Sr₂CoIrO₆ (space group P-1) by ML-r²SCAN+U → elastic shear modulus 47.4 GPa
Sr₂Mg₂Zn (space group C2/c) by ML-r2SCAN → elastic shear modulus 11.9 GPa
Li₇Fe₄Co₄As₈ (space group Pmm2) by ML-r2SCAN → elastic shear modulus 34.7 GPa
TmCuSb₂ (space group R-3m) by ML-r2SCAN → elastic shear modulus 25.1 GPa
Sc₃Zr₂S₈ (space group C2/m) by ML-r2SCAN → elastic shear modulus 34.3 GPa
Cr5AsSe7S3 (space group P-42m) by ML-r²SCAN+rVV10 → elastic shear modulus 25.2 GPa
Pt₄AsS₃ (space group Imma) by ML-r²SCAN+D4 → elastic shear modulus 28.0 GPa
Be7V3ON9 (space group Pmm2) by ML-r²SCAN+rVV10 → elastic shear modulus 130 GPa
Sc₄C₂SiSe (space group P-6m2) by ML-r2SCAN → elastic shear modulus 81 GPa
Na3YErIrS6 (space group Imma) by ML-r2SCAN → elastic shear modulus 35.8 GPa
ZrTi₃C₄ (space group C2/m) by ML-r2SCAN → elastic shear modulus 186 GPa
Y₇Ir₂Se₂ (space group Imm2) by ML-PBEsol → elastic shear modulus 34.2 GPa
MgLu₂Te₄ (space group Cc) by ML-PBEsol → elastic shear modulus 20.3 GPa
MnHfSe₃ (space group Ama2) by ML-r²SCAN+rVV10 → elastic shear modulus 25.5 GPa
RbK₂InAs₂ (space group Ibam) by ML-r²SCAN+rVV10 → elastic shear modulus 10.3 GPa
V₂TaS₆ (space group C2/m) by ML-r²SCAN+rVV10 → elastic shear modulus 25.1 GPa
Zr3Ge2PtRh2 (space group Pmm2) by ML-r2SCAN → elastic shear modulus 69 GPa
InTiS4 (space group P21/c) by ML-r²SCAN+rVV10 → elastic shear modulus 24.8 GPa
La₈AlCrGe₇ (space group Pmna) by ML-r2SCAN → elastic shear modulus 37.9 GPa
magnesium selenite (space group Pnma) by ML-r²SCAN+U → elastic shear modulus 63 GPa
Nb₂Cu₂AgSbO₈ (space group C2/c) by ML-r²SCAN+rVV10 → elastic shear modulus 36.7 GPa
SrYbW₆ (space group P4/mmm) by ML-r²SCAN+rVV10 → elastic shear modulus 54 GPa
Ba₂LaUO₆ (space group P-1) by ML-r²SCAN+U → elastic shear modulus 38.8 GPa
SrLa₇Ni₆C₁₀ (space group Cm) by ML-r2SCAN → elastic shear modulus 35.8 GPa
Sr₄GeO₆ (space group R-3c) by ML-r²SCAN+rVV10 → elastic shear modulus 59 GPa
BiIn₂Te₄I (space group Pnma) by ML-r²SCAN+rVV10 → elastic shear modulus 10.9 GPa
Mo3Al2C (space group P4132) by ML-r2SCAN → elastic shear modulus 92 GPa
Au₂SiS₃ (space group P-1) by ML-r2SCAN → elastic shear modulus 7.1 GPa
ThWO4(TeO3) (space group P21/c) by ML-r2SCAN → elastic shear modulus 42.3 GPa
Zr₉UPb₃C₈ (space group Cmmm) by ML-r2SCAN → elastic shear modulus 87 GPa
Na4Co3Ti3Nb2O16 (space group Cm) by ML-r2SCAN → elastic shear modulus 55 GPa
TmLu₃B₁₆ (space group Imm2) by ML-r2SCAN → elastic shear modulus 134 GPa